Machine-learning estimates, not calculations

Within ML-predicted r2SCAN+rVV10, cubic AlAs(100) on top of rhombohedral RbLaS2(10-14) is found to have a work of separation of 0.81 J/m².
R32 Ni3S2(21-31) on Fm-3m PtSn2(111) was studied in ML-predicted r2SCAN+rVV10, where its work of separation equals 0.85 J/m².
TiSi<sub>2</sub>(010) [Cmcm] grown on Ca<sub>3</sub>BiN(100) [Pm-3m] was studied in ML-predicted r2SCAN+rVV10 (remark: this method failed a lab check: work of separation), where its work of separation equals 1.77 J/m².
Within ML-predicted r2SCAN+rVV10, In(001) [I4/mmm] grown on YNiSb(100) [F-43m] (remark: this method failed a lab check: work of separation) is found to have a work of separation of 1.67 J/m².
In(110) [I4/mmm] grown on RbBr(110) [Fm-3m] was studied in ML-predicted r2SCAN+rVV10 (remark: this method failed a lab check: work of separation), where its work of separation equals 0.28 J/m².
Within ML-predicted r2SCAN+rVV10, Hf<sub>3</sub>AlN(001) [Cmcm] grown on BeTe(100) [F-43m] (remark: this method failed a lab check: work of separation) is found to have a work of separation of 1.93 J/m².
SiO<sub>2</sub>(10-11) [P3<sub>2</sub>21] grown on BaMg<sub>2</sub>Bi<sub>2</sub>(0001) [P-3m1] was studied in ML-predicted r2SCAN+rVV10, where its work of separation equals 1.91 J/m².
Within ML-predicted r2SCAN+rVV10, ScNi<sub>2</sub>(111) [Fd-3m] grown on TbZn(111) [Pm-3m] is found to have a work of separation of 3.51 J/m².
Within ML-predicted r2SCAN+rVV10, Ir<sub>2</sub>Si(010) [Pnma] grown on Cu(110) [Fm-3m] is found to have a work of separation of 3.65 J/m².
MnS(100) [Fm-3m] grown on ZnAs(010) [Pbca] was studied in ML-predicted r2SCAN+rVV10, where its work of separation equals 0.68 J/m².
SrMg(111) [Pm-3m] grown on LaNi<sub>2</sub>(100) [Fd-3m] was studied in ML-predicted r2SCAN+rVV10, where its work of separation equals 1.87 J/m².
Pb(100) [Fm-3m] grown on PrHg(110) [Pm-3m] was studied in ML-predicted r2SCAN+rVV10, where its work of separation equals 1.33 J/m².
Mo(111) [Im-3m] grown on CoAl(110) [Pm-3m] was studied in ML-predicted r2SCAN+rVV10, where its work of separation equals 4.2 J/m².
Within ML-predicted r2SCAN+rVV10, Fm-3m CrN(100) on C2/c CaAl4O7(11-1) is found to have a work of separation of 1.99 J/m².
Within ML-predicted r2SCAN+rVV10, C(111) [Fd-3m] grown on GeTe(100) [Fm-3m] is found to have a work of separation of 3.03 J/m².
In(101) on C(110) (diamond structure) was studied in ML-predicted r2SCAN+rVV10 (remark: this method failed its lab check), where its work of separation equals 2.24 J/m².